Output of a DFT surrogate for possibly hypothetical materials (not calculations).

AlAs0.0625Sb0.9375/GaAs on GaSb(001) / ML-HSE06+SOC (remark: this method failed a lab check) / CBO (GaAs relative to AlAs₀.₀₆₂₅Sb₀.₉₃₇₅) -1.16 eV
In₀.₃₇₅Al₀.₆₂₅As/AlSb, pseudomorphic on AlP₀.₁₈₇₅Sb₀.₈₁₂₅(110) / ML-HSE06+SOC (remark: this method failed a lab check) / CBO (AlSb relative to In₀.₃₇₅Al₀.₆₂₅As) 0.62 eV
Si0.1875Ge0.78125Sn0.03125/Al0.25Ga0.75As0.4375Sb0.5625 on Si0.3125Ge0.6875(001) / ML-HSE06+SOC (remark: this method failed a lab check) / CBO (Al₀.₂₅Ga₀.₇₅As₀.₄₃₇₅Sb₀.₅₆₂₅ relative to Si₀.₁₈₇₅Ge₀.₇₈₁₂₅Sn₀.₀₃₁₂₅) 0.12 eV
In₀.₆₈₇₅Al₀.₃₁₂₅As₀.₇₅Sb₀.₂₅/AlSb, pseudomorphic on In₀.₁₂₅Al₀.₈₇₅Sb(001) / ML-HSE06+SOC (remark: this method failed a lab check) / CBO (AlSb relative to In₀.₆₈₇₅Al₀.₃₁₂₅As₀.₇₅Sb₀.₂₅) 1.04 eV
In₀.₂₅Ga₀.₇₅As/ZnS₀.₄₃₇₅Te₀.₅₆₂₅, pseudomorphic on InP(001) / ML-HSE06+SOC (remark: this method failed a lab check) / CBO (ZnS₀.₄₃₇₅Te₀.₅₆₂₅ relative to In₀.₂₅Ga₀.₇₅As) 0.89 eV
In₀.₀₆₂₅Al₀.₁₂₅Ga₀.₈₁₂₅N/Mg₀.₁₈₇₅Zn₀.₈₁₂₅O, pseudomorphic on AlN(10−10) / ML-HSE06+SOC (remark: this method failed a lab check) / CBO (Mg₀.₁₈₇₅Zn₀.₈₁₂₅O relative to In₀.₀₆₂₅Al₀.₁₂₅Ga₀.₈₁₂₅N) -0.12 eV
In₀.₆₂₅Al₀.₃₇₅Sb/In₀.₁₈₇₅Ga₀.₈₁₂₅As₀.₈₇₅P₀.₁₂₅, pseudomorphic on InP(001) / ML-HSE06+SOC (remark: this method failed a lab check) / CBO (In₀.₁₈₇₅Ga₀.₈₁₂₅As₀.₈₇₅P₀.₁₂₅ relative to In₀.₆₂₅Al₀.₃₇₅Sb) -0.58 eV
In₀.₁₂₅Ga₀.₈₇₅As/GaP₀.₅Sb₀.₅, pseudomorphic on In₀.₂₅Ga₀.₇₅As(110) / ML-HSE06+SOC (remark: this method failed a lab check) / CBO (GaP₀.₅Sb₀.₅ relative to In₀.₁₂₅Ga₀.₈₇₅As) 0.59 eV